Machine-learning estimates, not calculations

surrogate HSE06 gives B on Si's site next to C on N's site in beta-Si3N4 a binding energy (positive if they attract) (B_Si(0) + C_N(+1) → B_Si–C_N(+1)) of 1.49 eV.
ML-HSE06 gives a complex of C occupying one B site and the K interstitial at nearest-neighbour separation in BN in F-43m (remark: shallow levels aren't counted) a +2/0 charge-state transition energy above the VBM of 3.78 eV.
estimated HSE06 predicts that S on O's site next to Si on Al's site in α-Al2O3 has a binding energy for all-neutral constituents of 0.8 eV.
ML-predicted HSE06 predicts that the V_O-Li_i pair in monoclinic HfO2 (remark: shallow levels aren't counted) has a transition level above valence band (0/-1) of 5.16 eV.